# Values estimated by a neural network

Task: estimate the ML-r2SCAN+rVV10 result for Sr6Sb2OCl (Fm-3m, #225).
Answer: wavelength of the reflectance dip 677 nm

Task: estimate the ML-r2SCAN result for the (201) surface of TaNb2Ru5B2 (P4/mbm).
Answer: direction-averaged surface stress (tensile positive) 2.76 N/m

Q: What does ML-r2SCAN give for Ni4PdZn5 (P4/mmm)?
A: The plasmonic figure of merit −ε′/ε″ at 633 nm is 0.55.

Task: estimate the ML-r2SCAN result for La2Ru2Cu (Immm, #71).
Answer: longitudinal sound velocity vL 3.76 km/s